Estimated by a model fitted to DFT

Within ML-estimated r2SCAN+rVV10, I4/mcm TiSb2(110) on Pnma Mg2SiO4(100) (remark: this method failed a lab check: work of separation) is found to have an interfacial work of separation of 0.8 J m-2. a film of KTbS2 (10-14) (R-3m) on Li3As (10-10) (P63/mmc) was studied in ML-estimated r2SCAN+rVV10, where its interfacial work of separation equals 0.6 J m-2. Within ML-estimated r2SCAN+rVV10, a film of Pt3Te4 (0001) (R-3m) on Ni3Se2 (10-11) (R32) is found to have an interfacial work of separation of 0.7 J m-2. Within ML-estimated r2SCAN+rVV10, a film of NbC (100) (Fm-3m) on AgInSe2 (101) (I-42d) (remark: this method failed a lab check: work of separation) is found to have an interfacial work of separation of 1 J m-2. a film of TmAu (110) (Pm-3m) on CaSe (100) (Fm-3m) was studied in ML-estimated r2SCAN+rVV10 (remark: this method failed a lab check: work of separation), where its interfacial work of separation equals 0.8 J m-2. a film of LaNi2 (100) (Fd-3m) on Ta2N (10-10) (P-31m) was studied in ML-estimated r2SCAN+rVV10, where its interfacial work of separation equals 3.6 J m-2. P63/mmc Lu(0001) on R-3m HgIn(01-12) was studied in ML-estimated r2SCAN+rVV10, where its interfacial work of separation equals 2.5 J m-2. Within ML-estimated r2SCAN+rVV10, a film of YSi2 (001) (I41/amd) on CdSe (100) (F-43m) (remark: this method failed a lab check: work of separation) is found to have an interfacial work of separation of 1 J m-2. a film of Lu (10-10) (P63/mmc) on SrBr2 (110) (P4/n) was studied in ML-estimated r2SCAN+rVV10 (remark: this method failed a lab check: work of separation), where its interfacial work of separation equals 0.8 J m-2. Within ML-estimated r2SCAN+rVV10, a film of NiMnSb (110) (F-43m) on V3B2 (110) (P4/mbm) is found to have an interfacial work of separation of 3.9 J m-2. a film of Li (110) (Im-3m) on CaCN2 (11-20) (R-3m) was studied in ML-estimated r2SCAN+rVV10 (remark: this method failed a lab check: work of separation), where its interfacial work of separation equals 0.8 J m-2. Be (0001)/Ti2N (110) was studied in ML-estimated r2SCAN+rVV10 (remark: this method has passed no lab check, and failed one on pairs that react), where its interfacial work of separation equals 3.1 J m-2. Within ML-estimated r2SCAN+rVV10, K(110) on Hf-ended SrHfO3(010) (orthorhombic perovskite structure) (remark: this method failed a lab check: a work of adhesion's change between two substrates) is found to have an interfacial work of separation of 0.7 J m-2. Li (110)/corundum-structured Al2O3 (11−20) was studied in ML-estimated r2SCAN+rVV10 (remark: this method failed a lab check: a work of adhesion's change between two substrates), where its interfacial work of separation equals 1.5 J m-2. Within ML-estimated r2SCAN+rVV10, a film of Mg (0001) (P63/mmc) on Co2MnGa (110) (Fm-3m) is found to have an interfacial work of separation of 2.5 J m-2. Within ML-estimated r2SCAN+rVV10, a film of TiN (100) (Fm-3m) on LaMg2 (100) (Fd-3m) is found to have an interfacial work of separation of 1.9 J m-2.